Surrogate-model predictions

When HfO2(101) [P42/nmc] deposited on Na3OCl(110) [Pm-3m] is calculated with ML-predicted r2SCAN+rVV10, the work of separation is 0.5 J/m².
When YCo5(10-10) [P6/mmm] deposited on LaMg(100) [Pm-3m] is calculated with ML-predicted r2SCAN+rVV10, the work of separation is 3.4 J/m².
When HfN(100) [Fm-3m] deposited on CdZnTe2(100) [P-4m2] [zincblende (110)] is calculated with ML-predicted r2SCAN+rVV10 (remark: this method failed a lab check: work of separation), the work of separation is 0.9 J/m².
When HfZrO4(001) [P21] [ferroelectric hafnia (100)] deposited on SiO2(110) [I-42d] is calculated with ML-predicted r2SCAN+rVV10, the work of separation is 3.2 J/m².
We ran ML-predicted r2SCAN+rVV10 on R-3c ScBO3(10-14) on P2/c MgWO4(010) and found that its work of separation is 0.8 J/m².
We ran ML-predicted r2SCAN+rVV10 on Co2Si(100) [Pnma] deposited on K2PdCl4(001) [P4/mmm] (remark: this method failed a lab check: work of separation) and found that its work of separation is 1.1 J/m².
We ran ML-predicted r2SCAN+rVV10 on Tl(0001)/B-type pentoxide-structured Ta2O5(111) (remark: this method failed a lab check: a work of adhesion's change between two substrates) and found that its work of separation is 0.5 J/m².
We ran ML-predicted r2SCAN+rVV10 on TiAl3(112) [I4/mmm] deposited on Sr2NI(10-14) [R-3m] (remark: this method failed a lab check: work of separation) and found that its work of separation is 0.9 J/m².